The (100) face of Pd8Rh in #139 was studied in ML-DFT-r2SCAN, where its surface energy equals 1.8 J/m2.
Within ML-r²SCAN+rVV10 with HSE06 band edges, the K2Se(111) (Fm-3m)/PbF2(111) (Fm-3m) heterointerface is found to have a valence offset (film less substrate) of 2.5 eV.
Within ML-DFT-r2SCAN, Ni2P on GaN(10-10) is found to have an interface energy of 1.4 J/m².
A neutral O vacancy in Ca2MnMoO6 in R-3m (O-rich) was studied in ML-DFT-r2SCAN, where its defect formation energy equals 3.9 eV.
Within ML-DFT-HSE06, MnLa2Zr4O12 in P-1 is found to have a predicted band gap of 4.1 eV.
TiCdCs2O4 in #29 (T = 300 K) was studied in ML-r²SCAN+U, where its isotopically pure lattice thermal conductivity equals 0.8 W/(m K).
The (001) face of NiCu3Mg4O8 in #63 was studied in ML-r²SCAN+U+rVV10, where its surface energy equals 1.2 J/m2.
V2MoO7 in #14 was studied in ML-r²SCAN+U, where its bulk modulus equals 114 GPa.